Machine-learning estimates (not calculations):

* orthorhombic SnMnSeS (Pmn2_1, no. 31): ML-r2SCAN, averaged at 300 K, over all directions average effective mass of holes 0.8 m_e
* YSrNpO6 (P-31c): ML-r2SCAN hole effective mass m_p* 4 m_e